Machine-learning estimates for possibly hypothetical materials (not first-principles results).

| crystal | theory | remark | work of separation [J/m^2] |
|---|---|---|---|
| Fd-3m HfW2(110) on P-3m1 CaCd2As2(0001) | ML-r²SCAN+rVV10 | this method failed a lab check | 2.84 |
| Pnma LaInO3(001) on Fm-3m ZrC(100) | ML-r²SCAN+rVV10 | this method failed a lab check | 1.80 |
| I-42d CuAlS2(110) covered by P6_3mc PbI2(0001) | ML-r²SCAN+rVV10 | this method failed a lab check | 0.17 |
| P2/c MgWO4(010) covered by Fm-3m Al(111) | ML-r²SCAN+rVV10 | this method failed a lab check | 0.60 |
| R-3m Sr2NI(0001) covered by Pbcn MgTe2O5(010), fit 2 | ML-r²SCAN+rVV10 | this method failed a lab check | 0.24 |
| Fm-3m Cs2ZrCl6(100) covered by Pnma LaGaO3(110) | ML-r²SCAN+rVV10 | this method failed a lab check | 0.36 |
| Pm-3m FeNi3(110) covered by Im-3m Li(110), fit 2 | ML-r²SCAN+rVV10 | this method failed a lab check | 2.49 |
| Fd-3m C(111) covered by R-3c NdAlO3(10-14), fit 4 | ML-r²SCAN+rVV10 | this method failed a lab check | 2.97 |
| Fm-3m ZrO2(111) covered by Pnma PdSi(011) | ML-r²SCAN+rVV10 | this method failed a lab check | 1.15 |
| I4/mcm BaTe2(101) covered by Im-3m Na(110) | ML-r²SCAN+rVV10 | this method failed a lab check | 1.04 |
| Fm-3m SrF2(111) on Pm-3n Nb3Sn(110) | ML-r²SCAN+rVV10 | this method failed a lab check | 1.07 |
| P2_1/m HfTe3(001) covered by P6/mmm TiB2(0001) | ML-r²SCAN+rVV10 | this method failed a lab check | 2.50 |
| I23 Bi12GeO20(100) covered by Cc Ga2Se3(010) | ML-r²SCAN+rVV10 | this method failed a lab check | 0.74 |
| P-3m1 ThCu2P2(0001) covered by F-43m ScPdSb(110) | ML-r²SCAN+rVV10 | this method failed a lab check | 1.47 |
| Fd-3m LaRu2(100) covered by Fm-3m BaTe(100) | ML-r²SCAN+rVV10 | this method failed a lab check | 1.31 |
| Fm-3m CaF2(111) on Fm-3m SrTe(100) | ML-r²SCAN+rVV10 | this method failed a lab check | 0.39 |
| Fm-3m TiN(100) on P4mm CaZrO3(100) | ML-r²SCAN+rVV10 | this method failed a lab check | 1.69 |
| P-3m1 CaMg2Sb2(0001) covered by R-3m NaScO2(0001) | ML-r²SCAN+rVV10 | this method failed a lab check | 0.83 |
| Pm-3m ZrRh3(110) on P42/mnm TiO2(100) | ML-r²SCAN+rVV10 | this method failed a lab check | 1.81 |
| Fm-3m NaF(100) covered by Fm-3m HfN(100), fit 2 | ML-r²SCAN+rVV10 | this method failed a lab check | 0.51 |
| Cmcm Fe3Al2Si4(001) covered by Fm-3m Rb2S(111), fit 2 | ML-r²SCAN+rVV10 | this method failed a lab check | 0.84 |
| P-3m1 CaMg2As2(10-11) covered by Pa-3 MgSe2(110), fit 2 | ML-r²SCAN+rVV10 | this method failed a lab check | 0.70 |
| I4/mmm Ca4Sb2O(001) covered by P31c Si3N4(10-10) | ML-r²SCAN+rVV10 | this method failed a lab check | 1.70 |
| Pa-3 MgSe2(100) covered by Pnma SrY2O4(001) | ML-r²SCAN+rVV10 | this method failed a lab check | 0.85 |